Estimates only: a machine-learned model predicted what each named method would give, and no value below is a calculation or measurement. Some random noise has been added.

With the ML-r2SCAN+rVV10 functional, the relaxed interfacial work of separation for the In (101)-on-YF3 (111) interface carrying 7.6 atoms/nm² of Cl (remark: this method failed a lab check: a work of adhesion's change between two substrates) works out to about 0.52 J/m^2.
With ML-HSE, the binding energy Eb for neutral defects (positive means attraction) for nitrogen on a lattice site paired with interstitial chlorine in germanium is about 2.1 eV.
Turning to an extra Cu atom between lattice sites sitting between the PtGe (MnP type) film and the Si (100) surface (remark: an idealized interface), the ML-r²SCAN interfacial segregation energy amounts to about -1.5 eV.
The value we adopt for the ML-r²SCAN segregation energy (final minus initial energy as the dopant leaves the semiconductor interior for the best interface site) of an extra Sc atom between lattice sites at the buried interface of Ni5Ga3-covered Si (100) (remark: an idealized interface) is -2.71 eV.
In the case of the Al3V complex in diamond cubic Si after capturing the Cr interstitial, the incremental binding energy (separate cluster and interstitial minus the combined complex, all neutral) from ML-HSE is about 2.08 eV.
The short answer is that the ML-HSE trapping energy (energy released when the neutral cluster binds one more neutral interstitial) for Li at an interstitial site attached to a vacancy whose nearest neighbours include one Sn in elemental silicon is 1.4 eV.
If ML-r²SCAN is used for a substitutional B atom placed at the Re-on-Si (111) interface (remark: an idealized interface), the resulting energy of segregation (dopant at the optimal interface site minus dopant in the semiconductor) is -0.6 eV.
The short answer is that the ML-HSE binding energy Eb (energy released on pairing) for neutral pair from neutral constituents for the Sc-vacancy pair (Sc_i–V_As) in aluminum arsenide is 1.9 eV.
The interfacial dopant segregation energy that ML-r²SCAN assigns to one vanadium atom in an interstitial position at an interface site in the LaS/Ge (100) stack (remark: an idealized interface) is about -1.4 eV.
Density functional theory with ML-r²SCAN puts the dopant segregation energy (positive if the dopant prefers the semiconductor interior to every interface site) for the Cu interstitial at the La0.8Si0.2O1.6/Si (100) interface (remark: an idealized interface; a learned potential made the glass) at 0.11 eV.
